{"compound": "Li2O (111) [Fm-3m] with a LiGa (110) [Fd-3m] overlayer", "method": "ML-r²SCAN+rVV10 with HSE06 band edges", "remark": "this method failed a lab check", "n-type Schottky barrier [eV]": 4.21}
{"compound": "V6InSi", "space_group": "#200", "system": "(312) surface plane", "method": "ML-DFT (r2SCAN)", "work function [eV]": 4.03}
{"compound": "amorphous Sb55Y23Ta22 oxide", "method": "an ML model of a learned potential", "mass density [g/cm^3]": 5.27}
{"compound": "CdSbP", "space_group": "#5", "system": "Se_P center", "method": "ML-r²SCAN+rVV10 with HSE06 band edges", "remark": "further charges may be stable", "(+1/0) level relative to the valence band maximum [eV]": 0.69}
{"compound": "HfMn2W2B4C3", "space_group": "P-6m2", "system": "(10-12) surface", "method": "ML-DFT-PBEsol", "specific surface energy [J m⁻²]": 3.35}
{"compound": "V6GeO", "space_group": "#200", "system": "(211) surface plane", "method": "ML-DFT-PBEsol", "work function [eV]": 4.01}
{"compound": "Zr5Ni4Rh", "space_group": "P4/mmm", "method": "ML-DFT (r2SCAN)", "shear modulus [GPa]": 33.6}
{"compound": "amorphous S29Se71", "method": "ML-r²SCAN+rVV10", "remark": "a learned potential made the glass", "formation energy [eV atom⁻¹]": 0.10}
{"compound": "YZnAg", "space_group": "#216", "method": "ML-r²SCAN, quasi-harmonic to first order", "r²SCAN orientation-averaged coefficient of linear thermal expansion at 300 K [ppm/°C]": 16.0}
{"compound": "RhF3 (rhodium trifluoride)", "space_group": "#167", "system": "S_F center, in the growth that favours it most", "method": "ML-r²SCAN with HSE06 band edges", "remark": "further charges may be stable", "formation energy with the Fermi level at midgap [eV]": 1.30}
{"compound": "TiSn3O8", "space_group": "#71", "system": "Cl_O center", "method": "ML-r²SCAN with HSE06 band edges", "remark": "further charges may be stable", "(+1/0) level relative to the valence band maximum [eV]": 3.16}
{"compound": "ZnCuAs3F18", "space_group": "P1", "system": "at 300 K", "method": "ML-r²SCAN+rVV10", "monoisotopic lattice thermal conductivity [W/m-K]": 0.86}
{"compound": "a-Ba0.53Sn0.44Mg0.03O1.44", "method": "ML-DFT (r2SCAN)", "remark": "a learned potential made the glass", "ε(0)": 13.9}
{"compound": "LaFe2Zn2", "space_group": "I4/mmm", "system": "Fe and Zn on each other's sites, charge: 0", "method": "ML-DFT (r2SCAN)", "defect formation energy E_form of a closely spaced antisite pair [eV]": 0.21}
{"compound": "IrGe4", "space_group": "P3121", "system": "(01-12) surface", "method": "ML-DFT (r2SCAN)", "work function [eV]": 4.59}
{"compound": "amorphous Zr79B21 oxynitride with 19% N", "method": "ML-r²SCAN with HSE06's shift", "remark": "a learned potential made the glass; this method failed a lab check", "estimated Tauc optical gap [eV]": 3.83}
{"compound": "ordered Ba0.5Sr0.5InGaSe4", "space_group": "#1", "method": "ML-DFT (r2SCAN)", "κL (avg., isotopically pure, 300 K, r2SCAN-BTE) [W/m-K]": 0.58}
{"compound": "NiCu3", "space_group": "#65", "method": "ML-DFT (r2SCAN)", "αV/3 at 300 K [ppm/°C]": 13.4}
{"compound": "Be4Sn3O10", "space_group": "#139", "method": "ML-DFT (r2SCAN)", "static εr": 11.6}
{"compound": "a-Te0.87Sb0.13", "method": "an ML model of a learned potential", "mass density [g/cm^3]": 6.04}
{"compound": "Mg3InFe4RhO12", "space_group": "P2/m", "method": "ML-r²SCAN+U", "shear modulus [GPa]": 75}
{"compound": "YbTm2Ag3W6O24", "space_group": "C2/m", "system": "Fe on Ag's site", "method": "ML-r²SCAN with HSE06 band edges", "remark": "further charges may be stable; 4f levels left out", "(0/-1) level relative to the valence band maximum [eV]": 3.26}
{"compound": "Zr5GeAs3", "space_group": "#193", "system": "neutral V_As center, As-rich", "method": "ML-DFT (r2SCAN)", "formation enthalpy [eV]": 3.51}
{"compound": "KMgF3 (110) [Pm-3m]/ZnTe (100) [F-43m]", "method": "ML-r²SCAN+rVV10 with HSE06 band edges", "hole barrier from KMgF3 into ZnTe [eV]": -6.08}
{"compound": "Ce (001) on a LaOBr (001) substrate", "method": "ML-r²SCAN+rVV10", "remark": "this method failed a lab check", "interfacial work of separation [J m⁻²]": 0.50}
{"compound": "Sm3AgSiS7", "space_group": "#173", "system": "Ag_Si center", "method": "ML-hybrid DFT (HSE06)", "remark": "further charges may be stable; 4f levels left out", "(0/-1) level relative to the valence band maximum [eV]": 0.63}
{"compound": "CsSr3Ca6Au6", "space_group": "#166", "system": "neutral V_Au center, Au-rich", "method": "ML-DFT (r2SCAN)", "formation enthalpy [eV]": 1.61}
{"compound": "Ni7GaGe2", "space_group": "#139", "method": "ML-DFT (r2SCAN)", "shear modulus [GPa]": 69}
{"compound": "a-Sc0.51Al0.49Ox", "method": "ML-DFT (r2SCAN)", "remark": "a learned potential made the glass", "estimated energy gap including band tails [eV]": 4.10}
{"compound": "amorphous Zr36Ti23Si22Ta19 oxide", "method": "ML-DFT (r2SCAN)", "remark": "a learned potential made the glass", "ε(0)": 16.6}
{"compound": "amorphous La66Sn34 oxynitride with 30% N", "method": "ML-r²SCAN+rVV10", "remark": "a learned potential made the glass", "Young modulus [GPa]": 80}
{"compound": "BaTcO4I", "space_group": "C2/m", "method": "ML-r²SCAN+rVV10", "hole effective mass [m₀]": 1.90}